Estimated by a model fitted to DFT

Q: What does ML-hybrid DFT (HSE06) give for interstitial H next to interstitial Mn in α-Al2O3 in R-3c (remark: shallow levels aren't counted)?
A: The transition level above valence band (+4/+3) is 1.38 eV.

Q: What does surrogate hybrid DFT (HSE06) give for the Y–Fe complex (Y<sub>Sr</sub>–Fe<sub>Ti</sub>) in tetragonal strontium titanate in No. 140 (remark: shallow levels aren't counted)?
A: The transition level above valence band (+3/+2) is 0.35 eV.

Task: estimate the estimated hybrid DFT (HSE06) result for the Na–P complex (Na<sub>i</sub>–P<sub>O</sub>) in IGZO in No. 10 (ordered alloy phase) (remark: shallow levels aren't counted).
Answer: transition level above valence band (+4/+2) 1.04 eV

Q: What does ML-hybrid DFT (HSE06) give for Se on O's site next to interstitial Na in HfO2 in Pca21 (remark: shallow levels aren't counted)?
A: The transition level above valence band (-2/-3) is 5.9 eV.

Q: What does ML-predicted hybrid DFT (HSE06) give for the Nb–C complex (Nb<sub>Si</sub>–C<sub>N</sub>) in β-silicon nitride (remark: shallow levels aren't counted)?
A: The transition level above valence band (-1/-2) is 5.02 eV.

Q: What does ML-hybrid DFT (HSE06) give for the vacancy–Mg complex (V<sub>Si</sub>–Mg<sub>Si</sub>) in α-quartz silica in No. 154 (remark: shallow levels aren't counted)?
A: The transition level above valence band (-4/-5) is 6.52 eV.

Q: What does ML-estimated hybrid DFT (HSE06) give for the Cl–Sn complex (Cl<sub>i</sub>–Sn<sub>Zn</sub>) in wurtzite zinc oxide in No. 186 (remark: shallow levels aren't counted)?
A: The transition level above valence band (+3/+1) is 1.87 eV.

Task: estimate the surrogate hybrid DFT (HSE06) result for the Ti–F complex (Ti<sub>Y</sub>–F<sub>O</sub>) in cubic yttrium oxide (remark: shallow levels aren't counted).
Answer: transition level above valence band (+2/+1) 3.49 eV

Q: What does ML-estimated hybrid DFT (HSE06) give for the vacancy–W complex (V<sub>N</sub>–W<sub>B</sub>) in h-boron nitride (remark: shallow levels aren't counted)?
A: The transition level above valence band (+1/0) is 3.02 eV.

Q: What does surrogate hybrid DFT (HSE06) give for Ag on Ga's site next to interstitial vanadium (V, which isn't a vacancy) in zinc-blende GaAs in F-43m (remark: shallow levels aren't counted)?
A: The transition level above valence band (0/-1) is 0.91 eV.

Task: estimate the estimated hybrid DFT (HSE06) result for the Ni–N complex (Ni<sub>i</sub>–N<sub>i</sub>) in diamond cubic silicon (remark: shallow levels aren't counted).
Answer: transition level above valence band (+1/0) 0.5 eV

Q: What does surrogate hybrid DFT (HSE06) give for C on Al's site next to interstitial Mn in zinc-blende AlAs in F-43m (remark: shallow levels aren't counted)?
A: The transition level above valence band (0/-1) is 1.94 eV.